Estimates, from a fitted model

# ML-estimated band gap [eV]
LiLaAs2O7: 5.2
CsLaGe0.9Si0.1S4: 3.6
Mg0.03Cd3SeS1.97: 2.2
Ca0.15Eu0.85Cd2P2: 1.3
Na2.65K0.35TeF: 3.3
CdGe3KN3S3: 2.8
HoBrO (space group P4/nmm): 5.6
MgMnS4Sn2: 1.5
K0.9Cs0.1MgBO3: 6.0
TeO0.67S0.3I0.009Cl0.021: 1.8
Al2Si2O7 (space group Fd-3m): 7.6
K2IrO3: 0.36
Rb0.95K0.05Cl: 8.2
SrHg2As2: 0.22
Hg3P0.25As0.75Se4Br: 2.1
ZrScAgS4: 1.6
Ba3Sn0.6Bi2.4Se8: 0.74
Bi3BWO9: 3.0
Na0.08Rb0.92TbSe2: 2.9
RuS1.568O0.392 (space group Pa-3): 1.4
HoMn4B3O10: 4.2
AgGa0.6Rh0.4O2: 2.1
CsYCdSe2.25Te0.75: 2.3
Cu2CdGe0.8Sn0.2S4 (space group Pmn21): 1.9
BiSI0.9Br0.1: 1.6
EuHg0.6Cd1.4Sb2: 0.35
Li2TiMo0.5Te0.5O6: 3.1
Cu1.44Ni0.56O: 1.9
CeV2CrO8: 1.8
Na3CeAs2: 0.9
AsRuBr: 1.2
CaK0.08Na3.92Gd2O6: 4.9